{"compound": "KTa₀.₅Nb₀.₅O₃/BaSnO₃, strained to BiAl₀.₂₅Sc₀.₇₅O₃ (001)", "method": "an ML model of a dielectric-dependent hybrid + spin-orbit coupling", "remark": "this method failed a lab check", "valence-band offset (KTa₀.₅Nb₀.₅O₃ minus BaSnO₃) [eV]": 0.47}
{"compound": "InGeSe", "space_group": "R3̄m, no. 166", "system": "nitrogen on the selenium site, in the growth that favours it most", "method": "ML-r²SCAN+rVV10 with HSE06 band edges", "remark": "further charges may be stable", "formation energy with the Fermi level at midgap [eV]": 2.18}
{"compound": "Cu₂NbGe", "space_group": "P4/mmm, no. 123", "method": "ML-r²SCAN, quasi-harmonic to first order", "r2SCAN-calculated average linear thermal expansivity at room temperature [×10⁻⁶ K⁻¹]": 11.2}
{"compound": "amorphous Si57B43 oxynitride with 50% N", "method": "ML-r²SCAN", "remark": "a learned potential made the glass", "static relative permittivity": 5.20}
{"compound": "Al₇O₃N₅", "space_group": "R3m, no. 160", "method": "ML-r²SCAN", "G-modulus [GPa]": 115}
{"compound": "K2ScCoBiBr10", "space_group": "P-1", "method": "ML-r²SCAN+U+rVV10", "electron effective mass m* [m₀]": 24.1}
{"compound": "CsGe3P4", "space_group": "Amm2", "method": "ML-r²SCAN+rVV10", "ΔEf [eV/atom]": -0.19}
{"compound": "SeS glass (atomic ratio Se:S = 69:31)", "method": "ML-r²SCAN+rVV10", "remark": "a learned potential made the glass", "mass per unit volume [g/cc]": 3.54}
{"compound": "Hf₁₉.₄In₇.₆La₃.₈Ta₃.₈O₆₅.₄ glass", "method": "ML-r²SCAN with HSE06's shift", "remark": "a learned potential made the glass; this method failed a lab check", "predicted Tauc gap energy ET [eV]": 4.73}
{"compound": "K₂LiSi₄As₅Te₂", "space_group": "Cmc2₁, no. 36", "method": "ML-r²SCAN", "B0 [GPa]": 29.6}
{"compound": "Ti₅HgC₈", "space_group": "P6̄m2, no. 187", "method": "ML-r²SCAN", "ρ(300 K) [μΩ cm]": 40.9}
{"compound": "Sc₂GaIr₂Pd₃", "space_group": "Cmcm, no. 63", "method": "ML-r²SCAN", "predicted bandgap energy [eV]": 0.00}
{"compound": "AlAs₀.₄₃₇₅P₀.₅₆₂₅/In₀.₂₅Al₀.₇₅P, strained to AlAs₀.₈₇₅P₀.₁₂₅ (001)", "method": "ML-HSE06 + spin-orbit coupling", "remark": "this method failed a lab check", "conduction-band offset (In₀.₂₅Al₀.₇₅P minus AlAs₀.₄₃₇₅P₀.₅₆₂₅) [eV]": 0.06}
{"compound": "UTl2SnSe2S2", "space_group": "R-3", "method": "ML-HSE", "predicted bandgap energy [eV]": 1.40}
{"compound": "Sc₃SbSe₂", "space_group": "C2/c, no. 15", "method": "ML-r²SCAN", "B0 [GPa]": 78}
{"compound": "Hf(0001)/cubic GaN(110) contact", "method": "ML-r²SCAN+rVV10 with HSE06 band edges", "remark": "this method failed a lab check", "n-type Schottky barrier [eV]": 0.61}
{"compound": "AgGa₂O₂(AsO₄)", "space_group": "C2/c, no. 15", "method": "ML-r²SCAN", "static relative permittivity": 8.4}
{"compound": "C₈H₁₅NO₂", "space_group": "P1̄, no. 2", "method": "ML-HSE", "predicted bandgap energy [eV]": 6.29}
{"compound": "Pb3Tc on amorphous SiO2", "method": "ML-r²SCAN", "remark": "a learned potential made the glass", "ideal work of separation with unrelaxed surfaces [J/m²]": 0.05}
{"compound": "K2UPu2S6", "space_group": "C2/m", "method": "ML-r²SCAN+rVV10", "effective hole mass [m₀]": 7.4}
{"compound": "Rb₂Mn₂Al₄CrO₁₂", "space_group": "P1̄, no. 2", "method": "ML-r²SCAN+U", "predicted bandgap energy [eV]": 1.35}
{"compound": "(010)-oriented Ca₃Zn₃Cu₃Ni₂ surface", "space_group": "Cmmm, no. 65", "method": "an ML model of the study of adsorption in HSE06 (starting from r²SCAN's structures)", "Ead of N using HSE06 [eV]": -0.25}
{"compound": "RbVGaS₂O₁₀", "space_group": "P2₁/c, no. 14", "method": "ML-HSE", "predicted bandgap energy [eV]": 3.93}
{"compound": "trizinc diantimonide", "space_group": "I4₁/acd, no. 142", "method": "ML-r²SCANh", "predicted bandgap energy [eV]": 0.42}